Estimated by a model fitted to DFT

Calculations on trigonal SiO$_{2}$(10$\bar{1}$0) with a GaS(0001) overlayer with surrogate r2SCAN+rVV10 yield an interfacial work of separation of 0.27 J m-2. With surrogate r2SCAN+rVV10, we obtain for Na$_{2}$PtO$_{2}$(001) with a Zr$_{2}$InN(0001) overlayer (remark: this method failed a lab check: work of separation) an interfacial work of separation of 1.98 J m-2. Calculations on NbIr(101) with a CrB(010) overlayer with surrogate r2SCAN+rVV10 yield an interfacial work of separation of 5.23 J m-2. With surrogate r2SCAN+rVV10, we obtain for CdBr$_{2}$(0001) [4H polytype] with a PaAs(100) overlayer (remark: this method failed a lab check: work of separation) an interfacial work of separation of 0.45 J m-2. With surrogate r2SCAN+rVV10, we obtain for ZnTe(100) with a TaN(11$\bar{2}$0) (P$\bar{6}$2m) overlayer (remark: this method failed a lab check: work of separation) an interfacial work of separation of 0.58 J m-2. With surrogate r2SCAN+rVV10, we obtain for GeAsSe(001) with a Mo$_{3}$Te$_{4}$(10$\bar{1}$1) overlayer (remark: this method failed a lab check: work of separation) an interfacial work of separation of 0.34 J m-2. Calculations on Pd(001) on ZrO2(111) (baddeleyite structure) with surrogate r2SCAN+rVV10 (remark: this method failed a lab check: a work of adhesion's change between two substrates) yield an interfacial work of separation of 1.27 J m-2. Calculations on InS(100) with a Co$_{2}$FeAl(100) overlayer with surrogate r2SCAN+rVV10 (remark: this method failed a lab check: work of separation) yield an interfacial work of separation of 2.28 J m-2.